compound & symmetry & system & functional & formation energy [eV] \\
\hline
BaCoN & Cmcm, No. 63 & neutral vacancy on the nitrogen sublattice, N-rich chemical potentials & ML-r2SCAN & 3.1 \\
Ir₄Mg₄SSi₂ & R3̄m, No. 166 & neutral vacancy on the magnesium sublattice, Mg-rich chemical potentials & ML-r2SCAN & 2.1 \\
Hf₄NZr₃ & Pm, No. 6 & neutral vacancy on the nitrogen sublattice, N-rich chemical potentials & ML-r2SCAN & 4.1 \\
LiO₆PaU & P4₁, No. 76 & neutral vacancy on the uranium sublattice, U-rich chemical potentials & ML-r2SCAN & 15.3 \\
Co₂Fe₂O₅ & C2/m, No. 12 & neutral vacancy on the oxygen sublattice, O-rich chemical potentials & ML-HSE06 & 3.7 \\
CaY2AgAu2Al3 & Amm2 & neutral Al vacancy, Al-rich & ML-r2SCAN & 1.6 \\
B₂RhRu & P31c, No. 159 & neutral vacancy on the boron sublattice, B-rich chemical potentials & ML-r2SCAN & 0.5 \\
scandium arsenate (ScAsO₄) & I4₁/amd, No. 141 & neutral vacancy on the scandium sublattice, Sc-rich chemical potentials & ML-r2SCAN & 16.0 \\
Ag2MgSnTeS3 & Cm & neutral Te vacancy, Te-rich & ML-r²SCAN+rVV10 & 1.4 \\
Co₂InO₆Sn & R3, No. 146 & neutral vacancy on the oxygen sublattice, O-rich chemical potentials & ML-r²SCAN+U & 4.2 \\
As₂NiO₆ & C2/c, No. 15 & neutral vacancy on the oxygen sublattice, O-rich chemical potentials & ML-r2SCAN & 2.0 \\
CsTaTeO6 & Ima2 & neutral O vacancy, O-rich & ML-HSE06 & 2.4 \\
HgMg4S5 & I-4 & neutral S vacancy, S-rich & ML-r²SCAN+rVV10 & 2.8 \\
Ge₃PtRaSr & Fmmm, No. 69 & neutral vacancy on the platinum sublattice, Pt-rich chemical potentials & ML-r2SCAN & 2.1 \\
HfN₂Ti₂ & C2/m, No. 12 & neutral vacancy on the nitrogen sublattice, N-rich chemical potentials & ML-r2SCAN & 4.0 \\
C₃₀H₃₂N₆O₂ & P1̄, No. 2 & neutral vacancy on the oxygen sublattice, O-rich chemical potentials & ML-r²SCAN+rVV10 & 3.1 \\